Learned estimates of DFT results for materials that may not exist (not first-principles results).

When Rh at infinite dilution in elemental phosphorus [Cmce] is calculated with ML-r²SCAN+rVV10, the dissolution energy from the elemental solute is 0.17 eV. We ran ML-DFT (r2SCAN) on W at infinite dilution in face-centered tetragonal indium metal and found that its dissolution energy from the elemental solute is 3.10 eV.